# A fitted model's guesses

Calculations on Bi in the Pt matrix (T = 900 K) with ML-r2SCAN meta-GGA yield a free energy change per solute atom on segregation from the bulk to grain boundaries of -0.66 eV.
With ML-r2SCAN meta-GGA, we obtain for Li in Rh at 600 K a free energy change per solute atom on segregation from the bulk to grain boundaries of -0.28 eV.
Calculations on O in the Al matrix (T = 550 K) with ML-r2SCAN meta-GGA yield a free energy change per solute atom on segregation from the bulk to grain boundaries of -0.33 eV.
Calculations on Re in the Ni matrix (T = 900 K) with ML-r2SCAN meta-GGA yield a free energy change per solute atom on segregation from the bulk to grain boundaries of -0.16 eV.
Calculations on Cd in Mo at 550 K with ML-r2SCAN meta-GGA yield a free energy change per solute atom on segregation from the bulk to grain boundaries of -1.01 eV.
Calculations on Zn in the Pt matrix (T = 700 K) with ML-r2SCAN meta-GGA yield a free energy change per solute atom on segregation from the bulk to grain boundaries of 0.02 eV.
Calculations on Rh in the Cu matrix (T = 400 K) with ML-r2SCAN meta-GGA yield a free energy change per solute atom on segregation from the bulk to grain boundaries of -0.14 eV.
With ML-r2SCAN meta-GGA, we obtain for Ga in the Al matrix (T = 500 K) a free energy change per solute atom on segregation from the bulk to grain boundaries of -0.24 eV.
Calculations on K in the Ag matrix (T = 850 K) with ML-r2SCAN meta-GGA yield a free energy change per solute atom on segregation from the bulk to grain boundaries of -0.78 eV.
With ML-r2SCAN meta-GGA, we obtain for Co in the Pt matrix (T = 450 K) a free energy change per solute atom on segregation from the bulk to grain boundaries of 0.04 eV.
Calculations on Te in the Rh matrix (T = 450 K) with ML-r2SCAN meta-GGA yield a free energy change per solute atom on segregation from the bulk to grain boundaries of -0.95 eV.
With ML-r2SCAN meta-GGA, we obtain for Ir in the Mo matrix (T = 500 K) a free energy change per solute atom on segregation from the bulk to grain boundaries of -1.30 eV.